# Properties predicted by machine learning (not first-principles results)

With ML-r²SCAN, we obtain for LaY3Ag4Sn4 (P4/mmm) a ΔEf of -0.62 eV atom⁻¹.

With ML-r²SCAN, we obtain for the iridium–palladium anti-site defect pair in Ir3PdSi4 (P2_1/m) (charge: 0) an energy required to interchange two atoms on nearby lattice sites of 0.16 eV.